Machine-learning estimates, not calculations

{"formula": "monoclinic HfO2", "case": "C on the Hf site paired with a Nb_Hf substitution", "xc": "ML-HSE06", "remark": "shallow levels aren't counted", "thermodynamic +2/+1 level above the valence band [eV]": 0.55}
{"formula": "Al2O3", "sg": "R-3c", "case": "interstitially diffusing Sb in charge state 0, corundum", "xc": "estimated r2SCAN", "energy barrier for diffusion (excluding formation) [eV]": 1.81}